Surrogate-model predictions:

| formula | space group | system | theory | work function Φ [eV] |
|---|---|---|---|---|
| Bi3Po4 | R-3m, rhombohedral | (01-18) surface plane | ML-r²SCAN+rVV10 | 4.20 |
| ZnRuAu4 | C2/m | (010) surface | ML-r²SCAN | 4.90 |